Surrogate-model predictions

## film of P6_3/mmc AlTi4N3(0001) on Im-3m Fe(111)
ML-estimated r²SCAN+rVV10 results
W_sep: 4.5 J/m²

## film of Pm-3m NiAl(111) on I4/mmm Sr4P2O(001)
ML-estimated r²SCAN+rVV10 results
remark: this method failed a lab check: work of separation
W_sep: 1.8 J/m²